A fitted model's guesses for known or invented materials (not calculations)

6H-SiC(0001) covered by LaZn5
functional: ML-r2SCAN with HSE06 band edges
remark: this method failed a lab check
electron barrier: 0.93 eV

MnCs2F8 (space group #62)
functional: ML-hybrid DFT (HSE06)
predicted band gap: 1.99 eV

Ru2BeLi2Cs4F14 (space group #5)
functional: ML-hybrid DFT (HSE06)
predicted band gap: 2.69 eV

ScHf3 (space group #82), (312) slab
functional: ML-DFT (r2SCAN)
surface energy: 1.82 J/m²

Au in Ir at 700 K
functional: ML-DFT (r2SCAN)
free energy of segregation to grain boundaries: -0.69 eV

Pd4Sr3H11 (space group #42)
functional: ML-DFT (r2SCAN)
formation energy: -0.46 eV per atom

amorphous nickel-iron-cobalt-scandium (48 at.% Ni, 24 at.% Fe, 20 at.% Co and 8 at.% Sc)
functional: ML-DFT (r2SCAN)
remark: a learned potential made the glass
formation energy: -0.03 eV/atom

Cd2Mo8C7 (space group #156), neutral vacancy on the C sublattice, carbon-rich environment
functional: ML-DFT (r2SCAN)
formation energy: 0.35 eV

AuNi5 (space group #123), (110) slab
functional: ML-DFT (PBEsol)
work function: 4.99 eV

amorphous B29.5Al6.6Si5.4O45.6N12.9
functional: ML-DFT (r2SCAN)
remark: a learned potential made the glass
static dielectric constant: 4.47

Pm-3m SrTiO3(100) on R-3m Ba2PF(10-14)
functional: ML-r2SCAN+rVV10 with HSE06 band edges
valence offset (film less substrate): -2.66 eV

Sc5InGe2 (space group I4/mcm), (105) surface
functional: ML-DFT (r2SCAN)
work function: 3.64 eV